Surrogate-model predictions

Within ML-estimated DFT-HSE06, the As–vacancy pair moving on the C sublattice in diamond-cubic carbon (#227) (1+ charge state) is found to have a migration barrier of 9 eV.
Sc migration by the vacancy mechanism in ZnS (F-43m) (zinc-blende, on Zn's site, paired with a vacancy of Zn, charge -1) was studied in ML-DFT-HSE06, where its migration barrier equals 1.41 eV.
Co migration by the interstitial mechanism in ZnO (P63mc) (wurtzite, charge +3) was studied in estimated DFT-HSE06, where its migration barrier equals 1.27 eV.
Within surrogate DFT-r2SCAN, Re diffusing interstitially in polar orthorhombic hafnium oxide (#29) (2+ charge state) is found to have a migration barrier of 2.93 eV.
Ti diffusing interstitially in tetragonal tin monoxide (#129) (4+ charge state) was studied in surrogate DFT-r2SCAN, where its migration barrier equals 1.04 eV.
Within ML-DFT-r2SCAN, Ru diffusing interstitially in ordered zinc blende GaInAs2 (#115) (1+ charge state) is found to have a migration barrier of 0.63 eV.
Te migration by the vacancy mechanism in Y2O3 (Ia-3) (bixbyite, on O's site, paired with a vacancy of O, charge 0) was studied in ML-predicted DFT-HSE06, where its migration barrier equals 2.75 eV.
H diffusing interstitially in tetragonal strontium titanate (#140) (1- charge state) was studied in ML-estimated DFT-r2SCAN, where its migration barrier equals 0.88 eV.
The Se–vacancy pair moving on the Si sublattice in orthorhombic nickel monosilicide (#62) was studied in ML-estimated DFT-r2SCAN, where its migration barrier equals 1.58 eV.
Within ML-estimated DFT-r2SCAN, the S–vacancy pair moving on the Te sublattice in zinc blende ZnTe (#216) (neutral charge state) is found to have a migration barrier of 1.95 eV.
N migration by the vacancy mechanism in SiO2 (P3221) (α-quartz, on O's site, paired with a vacancy of O, charge +3) was studied in estimated DFT-r2SCAN, where its migration barrier equals 3.39 eV.
Within estimated DFT-HSE06, Pd migration by the interstitial mechanism in InP (F-43m) (zinc-blende, charge +1) is found to have a migration barrier of 0.49 eV.
The Na–vacancy pair moving on the Mg sublattice in rock salt magnesium oxide (#225) (3- charge state) was studied in ML-predicted DFT-r2SCAN, where its migration barrier equals 1.98 eV.
Ga migration by the vacancy mechanism in ZrN (Fm-3m) (rock-salt, on Zr's site, paired with a vacancy of Zr) was studied in ML-predicted DFT-r2SCAN, where its migration barrier equals 3.23 eV.
Within surrogate DFT-r2SCAN, the C–vacancy pair moving on the O sublattice in rutile tin dioxide (#136) (2+ charge state) is found to have a migration barrier of 2.14 eV.
W diffusing interstitially in wurtzite beryllium oxide (#186) (1+ charge state) was studied in ML-estimated DFT-r2SCAN, where its migration barrier equals 2 eV.